Surrogate-model predictions

At the ML-r2SCAN+rVV10 level, glassy Si0.7B0.18Al0.12O1.85 (remark: a learned potential made the glass) shows a density ρ of 2.18 g/cc.
According to ML-r2SCAN+rVV10, glassy Al0.86B0.14O1.5 (remark: a learned potential made the glass) has a density ρ of 3.04 g/cc.